# ML estimates for real and hypothetical materials (not first-principles results)

Task: estimate the ML-DFT (r2SCAN) result for AlPaO4 (Pbcn, No. 60).
Answer: electronic permittivity by r2SCAN 4.74

Task: estimate the ML-DFT (r2SCAN) result for AgGa5Te8 (P-42m).
Answer: electronic permittivity by r2SCAN 9.9

Task: estimate the ML-DFT (r2SCAN) result for RuO2(SeO3) (P2_1/m, No. 11).
Answer: electronic permittivity 8.1

Task: estimate the ML-hybrid DFT (HSE06) result for KBe2(BO3)F2 (R32, No. 155).
Answer: electronic permittivity 2.08

Q: What does ML-DFT (r2SCAN) give for CaBe2Se3 (Cc)?
A: The electronic permittivity by r2SCAN is 5.31.

Task: estimate the ML-r²SCAN+U and HSE06 result for K3Mn2NbO6 (C2/m, No. 12).
Answer: electronic permittivity 3.67

Q: What does ML-r²SCAN and r²SCAN+rVV10 give for RbTbCdTe3 (Cmcm, No. 63)?
A: The electronic permittivity is 6.26.

Q: What does ML-DFT (r2SCAN) give for H29C36S2N5O5 (Cm, No. 8)?
A: The electronic permittivity is 3.05.

Q: What does ML-hybrid DFT (HSE06) give for RbTbTe2 (R-3m)?
A: The electronic permittivity is 5.69.

Q: What does ML-hybrid DFT (HSE06) give for Mg4Be3SnP6 (C2, No. 5)?
A: The electronic permittivity is 7.73.

Task: estimate the ML-r²SCAN+U and HSE06 result for Cs4CaNi3F12 (R-3m, No. 166).
Answer: electronic permittivity 2.34

Task: estimate the ML-hybrid DFT (HSE06) result for Ba3As2O6 (R-3m).
Answer: electronic permittivity 3.48

Q: What does ML-DFT (r2SCAN) give for ScTa3O9 (P2_1/m, No. 11)?
A: The electronic permittivity by r2SCAN is 4.91.

Q: What does ML-DFT (r2SCAN) give for SrNb2O6 (C2/m, No. 12)?
A: The electronic permittivity is 3.90.

Task: estimate the ML-r²SCAN and r²SCAN+rVV10 result for Cs2TeSe3 (I2_12_12_1, No. 24).
Answer: electronic permittivity 4.48

Q: What does ML-DFT (r2SCAN) give for K2Rh2NpS6 (P-4m2, No. 115)?
A: The electronic permittivity is 7.63.